Rough figures, taken from calculations and perturbed at random.

Estimated segregation energy (from the interior of GaN) for Al- or Ga-site In at the AlN-on-GaN(0001) interface (0.71×10¹⁴ per cm²) (approximate r2SCAN): -0.2 eV.
In the approximate r2SCAN description of Ga- or In-site Sc at the In₀.₂₅Ga₀.₇₅As-on-GaAs(001) interface (0.78×10¹⁴ per cm²), the segregation energy (from the interior of GaAs) is -0.2 eV.
Evaluating the segregation energy (from the interior of Si) for interstitial Cu at the GaP/Si(001) interface (0.84×10¹⁴ per cm²) with approximate r2SCAN gives about -0.1 eV.
With exchange and correlation described by approximate r2SCAN, the segregation energy (from the interior of In0.5Ga0.5P) for Se in place of As or P at the interface of In0.5Ga0.5P on GaAs(001) (0.78×10¹⁴ per cm²) is 0.0 eV.
If approximate r2SCAN is used for N in place of As at the interface of In0.25Ga0.75As on GaAs(001) (1.56×10¹⁴ per cm²), the resulting segregation energy (from the interior of GaAs) is -0.2 eV.
The segregation energy (from the interior of Si) for Tl in place of Ge or Si at the interface of Si0.5Ge0.5 on Si(001) (1.69×10¹⁴ per cm²) (remark: the alloy is an ordered stand-in), according to approximate r2SCAN, is about -0.19 eV.
Approximate HSE06 segregation energy (from the interior of Si) for interstitial Li at the Si₀.₅Ge₀.₅/Si(111) interface (1.95×10¹⁴ per cm²) (remark: the alloy is an ordered stand-in): about -0.1 eV.
Note that the approximate HSE06 segregation energy (from the interior of GaAs) for Sc in place of Ga or In at the interface of In0.5Ga0.5P on GaAs(001) (1.56×10¹⁴ per cm²) is about -0.4 eV.
According to approximate HSE06, the segregation energy (from the interior of Si) for Bi in place of Ge or Si at the interface of Si0.5Ge0.5 on Si(110) (1.19×10¹⁴ per cm²) (remark: the alloy is an ordered stand-in) equals about 0.0 eV.
The approximate HSE06 value of the segregation energy (from the interior of In0.5Ga0.5As) for O in place of As at the interface of In0.5Al0.5As on In0.5Ga0.5As(001) (1.44×10¹⁴ per cm²) is -0.99 eV.
The approximate HSE06 prediction for the segregation energy (from the interior of AlN) of interstitial H at the AlN/GaN(0001) interface (2.85×10¹⁴ per cm²) is -0.02 eV.
As for selenium substituted for germanium or silicon at the interface of Ge grown on Si(001) (1.69×10¹⁴ per cm²), the segregation energy (from the interior of Si) with approximate r2SCAN comes out at -0.01 eV.
If approximate HSE06 is used for interstitial Cu at the Si₀.₅Ge₀.₅/Si(110) interface (1.19×10¹⁴ per cm²) (remark: the alloy is an ordered stand-in), the resulting segregation energy (from the interior of Si0.5Ge0.5) is -0.18 eV.
